Surrogate-model predictions

Pm-3m TiIr3(100) on P4/mmm PdHg(110) / ML-r2SCAN+rVV10 / work per unit area to separate the interface into two free surfaces: 3.4 J/m2
HfRu(100)/K₂PdCl₄(111) / ML-r2SCAN+rVV10 (remark: this method failed a lab check: work of separation) / work per unit area to separate the interface into two free surfaces: 2.6 J/m2
Ti₉Se₂(100)/Nb(110) / ML-r2SCAN+rVV10 / work per unit area to separate the interface into two free surfaces: 3.9 J/m2
ZnGa₂O₄(100)/SrSnO₃(010) / ML-r2SCAN+rVV10 / work per unit area to separate the interface into two free surfaces: 2.1 J/m2
fcc Co(111)/BaSi₂O₅(100) / ML-r2SCAN+rVV10 (remark: this method failed a lab check: work of separation) / work per unit area to separate the interface into two free surfaces: 0.3 J/m2
Pt(001) deposited on Nb₂C(0001) (anti-CdI2 structure) / ML-r2SCAN+rVV10 (remark: this method has passed no lab check, and failed one on pairs that react) / reversible work per unit area to separate the interface into two free surfaces: 6.6 J/m2
Cd(0001) deposited on Si-terminated Mo₅Si₃(110) (W5Si3 structure) / ML-r2SCAN+rVV10 (remark: this method has passed no lab check, and failed one on pairs that react) / reversible work per unit area to separate the interface into two free surfaces: 1.4 J/m2
Immm Ti3B4(001) on F-43m GaSb(110) / ML-r2SCAN+rVV10 (remark: this method failed a lab check: work of separation) / work per unit area to separate the interface into two free surfaces: 2.1 J/m2